Values estimated by a neural network for known or invented materials (not simulated directly):

Calculations on orthorhombic TiFe3Zr8 (C222) with ML-r2SCAN yield a spin polarisation of current of 6 %.
Calculations on rhombohedral Ni6Fe2Ta (R3m) with ML-r2SCAN yield a spin polarisation of current of 37 %.
With ML-r2SCAN, we obtain for monoclinic RhPd6Ag2Cu4Sr12 (P21/m) a spin polarisation of current of 0 %.
With ML-r2SCAN, we obtain for rhombohedral IrNi8Zr3 (R3m) a spin polarisation of current of 2 %.
With ML-r2SCAN+U, we obtain for rhombohedral NiAg7F12 (R-3) a spin polarisation of current of -87 %.
Calculations on cubic Pd2Co2O7 (Fd-3m) with ML-r2SCAN+U yield a spin polarisation of current of 100 %.
Calculations on monoclinic Mo6Ni6Cu24Fe (C2/m) with ML-r2SCAN yield a spin polarisation of current of 8 %.
Calculations on cubic AgFeV (F-43m) with ML-r2SCAN yield a spin polarisation of current of 25 %.